# Neural-network predictions for possibly hypothetical materials

C₄H₁₀N₄Si [P2₁] by ML-r2SCAN+rVV10 => electron effective mass m* 4.1 mₑ
a-Si–Zr–O–N (33.4 at.% Si, 6.9 at.% Zr, 17.9 at.% O and 41.8 at.% N) by ML-r2SCAN with HSE06's shift (remark: a learned potential made the glass; this method failed a lab check) => predicted optical band gap (Tauc) 3.60 eV
Zr₂TcAl [P4/mmm] by ML-DFT (r2SCAN) => predicted bandgap 0.00 eV
K₃Tb(VO₄)₂ [C2/m] by ML-DFT (r2SCAN) => formation energy per atom -2.82 eV per atom
Ge channel with an AlN dielectric by ML-r2SCAN with hybrid band edges (remark: a learned potential made the glass; this method failed a lab check) => conduction band offset (CBO, barrier for electrons) 1.60 eV
KRbTlInCl₄ [P2₁/m] by ML-r2SCAN+rVV10 => effective mass (holes) 4.2 mₑ
a-GeSbTe (atomic ratio Ge:Sb:Te = 9:13:78) by ML-DFT (r2SCAN) (remark: a learned potential made the glass) => ε(0) 38.6
HfTeRuS₃ [P1] by ML-r2SCAN+rVV10, quasi-harmonic to first order => αV/3 at 300 K (r2SCAN) 8.7 ×10⁻⁶ K⁻¹
SnGeAs metallic glass (atomic ratio Sn:Ge:As = 65:19:16) by ML-r2SCAN with HSE06's shift (remark: a learned potential made the glass; this method failed a lab check) => predicted optical band gap (Tauc) 0.27 eV
(101̄1) Hf₂GeN₄ surface [R3̄] by ML-DFT (r2SCAN) => surface energy γ 1.66 J/m2
Y [Im-3m], dilute Zn solute by ML-DFT (r2SCAN) => impurity solution energy relative to its pure element -0.24 eV
aluminium thiophosphate [I4̄], Pt dopant on an Al site (PtAl) by ML-r2SCAN with HSE06 band edges (remark: further charges may be stable) => (-/0) defect level above the top of the valence band 1.81 eV
Ga2Al3SI9 [P-1] by ML-DFT (r2SCAN) => r2SCAN high-frequency relative permittivity 4.00
GaTh [F4̄3m], Ga_Th + Th_Ga antisite pair, charge: 0 by ML-DFT (r2SCAN) => antisite pair formation energy (nearby sites) 3.21 eV
LaMg₂InSn [Cmcm] by ML-DFT (r2SCAN) => plasma energy ħω_p 3.38 eV
(100) Na₄LiMg₃In₂F₁₃ surface [I4₁/a] by ML-DFT (r2SCAN) => surface energy γ 0.39 J/m2